Surrogate-model predictions

## hexagonal Zr(0001)/body-centered cubic W(100) interface
ML-r2SCAN+rVV10 results
W_sep: 5.4 J/m^2

## body-centered cubic W(110)/tetragonal NbP(001) interface
ML-r2SCAN+rVV10 results
W_sep: 4.9 J/m^2

## P6222 NbGe2(10-10) on Fd-3m MgCu2(100)
ML-r2SCAN+rVV10 results
W_sep: 2.7 J/m^2

## monoclinic MoTe2(001)/monoclinic MnPS3(001) interface
ML-r2SCAN+rVV10 results
remark: this method failed a lab check: work of separation
W_sep: 0.3 J/m^2

## monoclinic Ni5Ge3(100)/CsCl-type TiRe(110) interface
ML-r2SCAN+rVV10 results
W_sep: 4.5 J/m^2

## rhombohedral Ni3C(11-23)/tetragonal Ca2ZnN2(001) interface
ML-r2SCAN+rVV10 results
remark: this method failed a lab check: work of separation
W_sep: 2.3 J/m^2

## cubic LuMg(100)/cubic ZrO2(110) interface
ML-r2SCAN+rVV10 results
remark: this method failed a lab check: work of separation
W_sep: 2.1 J/m^2

## tetragonal Zr5Te4(110)/tetragonal BaTe3(001) interface
ML-r2SCAN+rVV10 results
remark: this method failed a lab check: work of separation
W_sep: 0.8 J/m^2

## P63/mmc Co(0001) on R-3m Sr3P2O8(0001)
ML-r2SCAN+rVV10 results
remark: this method failed a lab check: work of separation
W_sep: 0.5 J/m^2

## cubic Ca(100)/orthorhombic Sr2Ta2O7(010) interface
ML-r2SCAN+rVV10 results
remark: this method failed a lab check: work of separation
W_sep: 1.4 J/m^2

## monoclinic MoO2(10-1)/TiSi2(010) (Fddd) interface
ML-r2SCAN+rVV10 results
W_sep: 2.2 J/m^2

## tetragonal FePt(100)/4H-CdBr2(0001) [4H polytype] interface
ML-r2SCAN+rVV10 results
remark: this method failed a lab check: work of separation
W_sep: 0.5 J/m^2

## monoclinic TaTe2(20-1)/fcc Cu(110) interface
ML-r2SCAN+rVV10 results
W_sep: 1.2 J/m^2

## P4/nmm CuMnAs(001) on Pm-3m YMg(100)
ML-r2SCAN+rVV10 results
W_sep: 2.9 J/m^2

## trirutile MgSb2O6(100)/rhombohedral BaNiF6(11-20) interface
ML-r2SCAN+rVV10 results
W_sep: 0.4 J/m^2

## pyrite-type PdSb2(110)/cubic RhSi(110) interface
ML-r2SCAN+rVV10 results
W_sep: 2 J/m^2